| crystal | symmetry | functional | reflectivity (450 nm) [%] |
|---|---|---|---|
| Nb4ZnGa | P4/mcc, No. 124 | ML-r2SCAN meta-GGA | 54.9 |
| Sr3Br2Ge4 | C2/m, No. 12 | ML-r2SCAN meta-GGA | 38.4 |
| ScMg2In | P4/mmm | ML-r2SCAN meta-GGA | 49.9 |
| Cu3Ag2Ga8 | Cmmm, No. 65 | ML-r2SCAN meta-GGA | 75.9 |
| V3C4 | Immm, No. 71 | ML-r2SCAN meta-GGA | 48.5 |
| Zr4Cu2N | Fd-3m, No. 227 | ML-r2SCAN meta-GGA | 46.3 |
| Y2NiAu3In2 | P3m1, No. 156 | ML-r2SCAN meta-GGA | 47.3 |
| La13Cu10Ni5Ag9 | P-62m, No. 189 | ML-r2SCAN meta-GGA | 49.6 |